These calculated values have been blurred a little, so none is exact.

Next is an O vacancy in Hf1 O2 (Pca2$_1$, No. 29), where approximate PBE0 puts the charge-state transition level (2+/1+) referenced to the VBM at about 4.41 eV.
The approximate r2SCAN result for the charge-state transition level (2+/0) referenced to the VBM of interstitial H next to interstitial H in ZrSiO4 (I41/amd) is 3.18 eV.
The approximate PBE0 data give the charge-state transition level (3+/2+) referenced to the VBM for a pair made of Ga at the Al position and N at the O position in alpha-Al$_2$O$_3$ as 0.88 eV.
The charge-state transition level (3+/2+) referenced to the VBM obtained with approximate PBE0 for a pair made of Hf at the In position and Mo at the In position in bixbyite In$_2$O$_3$ is 2.2 eV.
If approximate HSE06 is used for a pair made of Al at the Ga position and the H interstitial in wurtzite GaN, the resulting charge-state transition level (1+/1-) referenced to the VBM is 2.21 eV.
